Within ML-HSE06 + spin-orbit coupling, the InGaAs (In fraction 0.4375)/Al0.5Ga0.5As0.6875Sb0.3125 interface (substrate: In0.625Ga0.375P(001)) (remark: this method failed a lab check) is found to have a hole barrier from the first layer into the second of -0.07 eV.

In0.3125Ga0.6875Sb/Zn0.5625Cd0.4375Se on In0.75Al0.25As(001) was studied in ML-HSE06 + spin-orbit coupling (remark: this method failed a lab check), where its hole barrier from the first layer into the second equals 1.63 eV.

Al0.9375Ga0.0625As0.5625P0.4375/AlAs0.75P0.25 on In0.25Ga0.75As(001) was studied in ML-HSE06 + spin-orbit coupling (remark: this method failed a lab check), where its hole barrier from the first layer into the second equals -0.02 eV.

Within ML-HSE06 + spin-orbit coupling, the ZnMgSe (Zn fraction 0.75)/ZnMgS (Zn fraction 0.0625) interface (substrate: GaAs(001)) (remark: this method failed a lab check) is found to have a hole barrier from the first layer into the second of 1.39 eV.

the Si/Hg0.25Zn0.5Cd0.25S interface (substrate: Si0.3125Ge0.6875(001)) was studied in ML-HSE06 + spin-orbit coupling (remark: this method failed a lab check), where its hole barrier from the first layer into the second equals 0.99 eV.

the AlGaAs (Al fraction 0.375)/AlAsP (P fraction 0.0625) interface (substrate: Al0.75Ga0.25As(110)) was studied in ML-HSE06 + spin-orbit coupling (remark: this method failed a lab check), where its hole barrier from the first layer into the second equals 0.40 eV.

Within ML-HSE06 + spin-orbit coupling, the InGaAs (In fraction 0.1875)/AlGaP (Al fraction 0.6875) interface (substrate: GaAs(001)) (remark: this method failed a lab check) is found to have a hole barrier from the first layer into the second of 0.79 eV.

GaAs/Al0.125Ga0.875As0.75Sb0.25 on GaAs(001) was studied in ML-HSE06 + spin-orbit coupling (remark: this method failed a lab check), where its hole barrier from the first layer into the second equals -0.32 eV.

the In0.3125Ga0.6875As0.125Sb0.875/AlGaSb (Al fraction 0.4375) interface (substrate: InAs(001)) was studied in ML-HSE06 + spin-orbit coupling (remark: this method failed a lab check), where its hole barrier from the first layer into the second equals 0.22 eV.

Within ML-HSE06 + spin-orbit coupling, the Al0.75Ga0.25As0.9375P0.0625/AlGaAs (Al fraction 0.5625) interface (substrate: GaAs(001)) (remark: this method failed a lab check) is found to have a hole barrier from the first layer into the second of -0.14 eV.

Within ML-HSE06 + spin-orbit coupling, the InGaAs (In fraction 0.4375)/AlGaAs (Al fraction 0.3125) interface (substrate: In0.8125Al0.1875P(001)) (remark: this method failed a lab check) is found to have a hole barrier from the first layer into the second of 0.10 eV.

Within ML-HSE06 + spin-orbit coupling, the Al0.9375Ga0.0625As0.9375P0.0625/In0.25Al0.75P0.4375Sb0.5625 interface (substrate: ZnTe(001)) (remark: this method failed a lab check) is found to have a hole barrier from the first layer into the second of -0.29 eV.